Task: estimate the ML-DFT-r2SCAN result for a neutral N vacancy in Y3GaN2 (P63/mmc) (N-rich).
Answer: defect formation energy 4.47 eV

Task: estimate the ML-DFT-r2SCAN result for the neutral v_Ag defect in AgInSe₂ (I4̄2d, no. 122) (silver-rich environment).
Answer: defect formation energy 0.70 eV